Cs₂KBe₃P₃ in Pm was studied in ML-HSE06, where its estimated energy band gap equals 2.06 eV.
amorphous As₀.₅₂Sb₀.₁₁Se₀.₃₇ was studied in an ML model of a learned potential, where its dens. equals 4.60 g cm⁻³.